{"formula": "FeNbMoO6", "sg": "P42nm", "xc": "ML-r2SCAN meta-GGA", "orientation-averaged linear expansion coefficient α(300 K) [ppm/K]": 7}
{"formula": "NaLi11Sb4", "sg": "Pm-3m", "xc": "ML-r²SCAN+rVV10, quasi-harmonic to first order", "αV/3 at 300 K (r2SCAN) [ppm/K]": 32}
{"formula": "AcS", "sg": "Fm-3m", "xc": "ML-r2SCAN meta-GGA", "orientation-averaged linear expansion coefficient α(300 K) [ppm/K]": 10}
{"formula": "Mn4AlGa3B4", "sg": "Pmm2", "xc": "ML-r²SCAN, quasi-harmonic to first order", "αV/3 at 300 K (r2SCAN) [ppm/K]": 13}
{"formula": "Pb3SnO5", "sg": "P21", "xc": "ML-r²SCAN, quasi-harmonic to first order", "αV/3 at 300 K (r2SCAN) [ppm/K]": 10}
{"formula": "Ta2FeN", "sg": "P-1", "xc": "ML-r2SCAN meta-GGA", "orientation-averaged linear expansion coefficient α(300 K) [ppm/K]": 6}
{"formula": "Zn2TiO4", "sg": "R-3", "xc": "ML-r2SCAN meta-GGA", "orientation-averaged linear expansion coefficient α(300 K) [ppm/K]": 1}
{"formula": "Lu8Hf3Se18", "sg": "Cm", "xc": "ML-r2SCAN meta-GGA", "orientation-averaged linear expansion coefficient α(300 K) [ppm/K]": 10}
{"formula": "NaInSe2", "sg": "I41/amd", "xc": "ML-r²SCAN+rVV10, quasi-harmonic to first order", "αV/3 at 300 K (r2SCAN) [ppm/K]": 24}
{"formula": "MgLa2O4", "sg": "R-3", "xc": "ML-r²SCAN, quasi-harmonic to first order", "αV/3 at 300 K (r2SCAN) [ppm/K]": 8}
{"formula": "BiP", "sg": "R3m", "xc": "ML-r²SCAN+rVV10, quasi-harmonic to first order", "αV/3 at 300 K (r2SCAN) [ppm/K]": 10}
{"formula": "Y8Ti8InGe7", "sg": "P4/nmm", "xc": "ML-r²SCAN, quasi-harmonic to first order", "αV/3 at 300 K (r2SCAN) [ppm/K]": 10}
{"formula": "VCuAl2", "sg": "Fm-3m", "xc": "ML-r²SCAN, quasi-harmonic to first order", "αV/3 at 300 K (r2SCAN) [ppm/K]": 12}
{"formula": "Zr3Au2C2", "sg": "Pbcm", "xc": "ML-r²SCAN, quasi-harmonic to first order", "αV/3 at 300 K (r2SCAN) [ppm/K]": 9}
{"formula": "La4N3H", "sg": "Cmmm", "xc": "ML-r2SCAN meta-GGA", "orientation-averaged linear expansion coefficient α(300 K) [ppm/K]": 10}
{"formula": "SrRh2F8", "sg": "I422", "xc": "ML-r²SCAN, quasi-harmonic to first order", "αV/3 at 300 K (r2SCAN) [ppm/K]": 13}